Surrogate-model predictions

beta-Si3N4 [P63/m], Al on Si's site next to Mn on Si's site by ML-HSE06 hybrid DFT (remark: shallow levels aren't counted) -> (−2/−3) level's depth below the conduction band minimum 1.82 eV
rutile (titanium dioxide), In–Si defect pair (In_Ti–Si_Ti) by ML-estimated HSE06 hybrid DFT (remark: shallow levels aren't counted) -> (0/−1) level's depth below the conduction band minimum 2.93 eV
2H-tungsten disulfide [P6₃/mmc], Ti–Ti defect pair (Ti_W–Ti_W) by estimated HSE06 hybrid DFT (remark: shallow levels aren't counted) -> (−1/−2) level's depth below the conduction band minimum 0.95 eV
gallium arsenide, La–vacancy defect pair (La_Ga–v_Ga) by ML-HSE06 hybrid DFT (remark: shallow levels aren't counted) -> (−2/−3) level's depth below the conduction band minimum 0.6 eV